Estimates, from a fitted model

For each compound: ML-estimated thermal conductivity [W/(cm K)]; ML-estimated volume per atom [Å³]; ML-estimated tensile modulus [GPa]; ML-estimated linear thermal expansion coefficient [10⁻⁶/K]
Sm6Ga2Bi2O15 is 0.0141, 14.6, 134, 9
CoPSe$_{3}$ is 0.052, 21, 51, 13
CrP$_{2}$O$_{7}$ is 0.0491, 12.2, 113, 8
CoI$_{3}$ is 0.0108, 34, 21.3, 29
TlAg$_{9}$Se$_{5}$ is 0.00194, 22, 35.5, 22
TiP3 is 0.112, 15.2, 174, 11
SrCu$_{3.8}$Ag$_{0.2}$P$_{3}$ is 0.221, 15.9, 118, 16
ErAlO3 is 0.067, 10.1, 304, 8
In$_{0.54}$Al$_{0.46}$P is 0.166, 23, 102, 4.4
As10O29 is 0.127, 12.5, 124, 8
Sn$_{0.6976}$Ge$_{0.299}$Se is 0.0088, 26, 41.8, 15
BeSiAs$_{2}$ [I$\bar{4}$2d, no. 122] is 0.59, 18.7, 142, 5.3
Pd$_{3}$Cl$_{2}$O$_{2}$ is 0.0489, 17.1, 52, 12
Ta$_{0.74}$Mo$_{0.26}$Se$_{2}$ is 0.0381, 21, 71, 11
Hf$_{3}$Nb$_{4}$Ni$_{3}$Pt$_{2}$ is 0.065, 16.4, 199, 9
AlOBr [Pmmn, no. 59] is 0.060, 17.8, 75, 17